The following values are all machine-learning estimates of the named functional's results, rather than calculations or measurements. Some random noise has been added.

Within the ML-estimated HSE06 hybrid DFT approximation, the pair binding energy (positive = bound) for neutral defects for interstitial Fe next to interstitial Li in rutile SnO2 (P42/mnm) takes the value 0.2 eV.
Note that the ML-estimated HSE06 hybrid DFT binding energy for neutral defects (positive means attraction) for Mn on Sn's site next to Sb on O's site in rutile SnO2 (P42/mnm) is 2.16 eV.
Density functional theory with ML-estimated HSE06 hybrid DFT puts the Eb for neutral defects (isolated defects minus complex) for the silicon–sodium complex (Si_S–Na_i) in zinc blende ZnS (F-43m) at about 2.9 eV.
For the binding energy Eb for neutral pair from neutral constituents (energy released on pairing) for the complex formed by an interstitial zirconium atom and substitutional manganese on the gallium site (Zr(i)–Mn(Ga)) in gallium(III) phosphide (GaP), the ML-estimated HSE06 hybrid DFT value is 2.4 eV.
Q: What is the ML-estimated HSE06 hybrid DFT pairing energy (neutral pair from neutral constituents, isolated defects minus complex) for Bi on B's site next to interstitial Zr in cubic BAs (F-43m)? A: -0.42 eV.
This section concerns Ag on Al's site next to interstitial Al in zinc-blende AlAs (F-43m), whose binding energy of the complex (energy released on pairing) for neutral defects in ML-estimated HSE06 hybrid DFT is 3.8 eV.
Turning to a complex of a Pt substitutional on Ga and vanadium at an interstitial site in CuAu-I ordered GaInAs$_2$ (P$\bar{4}$m2, #115, alloy in an ordered configuration), the ML-estimated HSE06 hybrid DFT binding energy of the complex (isolated defects minus complex) for neutral pair from neutral constituents amounts to 1.8 eV.
Turning to the $\mathrm{O_{F}}$–$\mathrm{Zr_{Ca}}$ pair in fluorite CaF$_2$, the ML-estimated HSE06 hybrid DFT binding energy (positive if bound) for neutral pair from neutral constituents amounts to about 6.5 eV.
Note that the ML-estimated HSE06 hybrid DFT binding energy E_b (neutral defects, energy released on pairing) for B on W's site next to Mo on W's site in 2H-WS2 (P63/mmc) is about 0.52 eV.
Modelling interstitial C next to interstitial Hf in C (Fd-3m) with ML-estimated HSE06 hybrid DFT, one finds that the binding energy (positive if bound) for neutral pair from neutral constituents is about 4.4 eV.
Density functional theory with ML-estimated HSE06 hybrid DFT puts the E_b (energy cost of separating the pair) for neutral defects for a Te dopant on an As site paired with an O dopant on an As site (Te_As–O_As) in zincblende gallium arsenide at 0.2 eV.
We consider gallium substituting for Mo and fluorine substituting for S on neighbouring sites in MoS2 monolayer, for which the ML-estimated HSE06 hybrid DFT neutral-state binding energy is 2.3 eV.
